{"formula": "Au3 Ca1 Pd2(10-10)", "sg": "P6_3/mmc", "xc": "ML-r2SCAN meta-GGA", "workfunction [eV]": 4.18}
{"formula": "La3 Pt1 Rh2(11-22)", "sg": "P6_3/mcm", "xc": "ML-r2SCAN meta-GGA", "workfunction [eV]": 2.82}
{"formula": "NiPd", "sg": "Pmma", "case": "(101) surface", "xc": "ML-r2SCAN meta-GGA", "workfunction [eV]": 4.72}
{"formula": "Fe2 Ta1 Y1(100)", "sg": "Fm-3m", "xc": "ML-r2SCAN meta-GGA", "workfunction [eV]": 3.18}
{"formula": "Hf2NbB2", "sg": "Cmmm", "case": "(101) surface", "xc": "ML-r2SCAN meta-GGA", "workfunction [eV]": 4.08}
{"formula": "Co2NbTe", "sg": "P-3m1", "case": "(0001) surface", "xc": "ML-r2SCAN meta-GGA", "workfunction [eV]": 4.45}
{"formula": "Ta1 Ti2 W3(10-12)", "sg": "P6_3/mmc", "xc": "ML-r2SCAN meta-GGA", "workfunction [eV]": 3.89}
{"formula": "RhLa2", "sg": "P21/c", "case": "(010) surface", "xc": "ML-r2SCAN meta-GGA", "workfunction [eV]": 2.62}
{"formula": "Ir1 Sn1 Ti6(211)", "sg": "Pm-3", "xc": "ML-r2SCAN meta-GGA", "workfunction [eV]": 3.77}
{"formula": "Ag3 Au1 Ba2 Sb4(110)", "sg": "P-4m2", "xc": "ML-r2SCAN meta-GGA", "workfunction [eV]": 3.83}
{"formula": "Mg5 S4 Sb1(010)", "sg": "Immm", "xc": "ML-r2SCAN+rVV10", "workfunction [eV]": 3.66}
{"formula": "InSbTe4", "sg": "C2/m", "case": "(001) surface", "xc": "ML-r2SCAN meta-GGA", "workfunction [eV]": 5.18}
{"formula": "Pt1 Sn1(0001)", "sg": "P6_3/mmc", "xc": "ML-r2SCAN meta-GGA", "workfunction [eV]": 4.42}
{"formula": "Co10Cu2Rh5C4", "sg": "C2/c", "case": "(100) surface", "xc": "ML-r2SCAN meta-GGA", "workfunction [eV]": 4.73}
{"formula": "As1 Mn2 Ni3(0001)", "sg": "R-3m", "xc": "ML-r2SCAN meta-GGA", "workfunction [eV]": 4.37}
{"formula": "Cu6 Dy2 S7 Y18(20-1)", "sg": "Cm", "xc": "ML-r2SCAN meta-GGA", "workfunction [eV]": 3.15}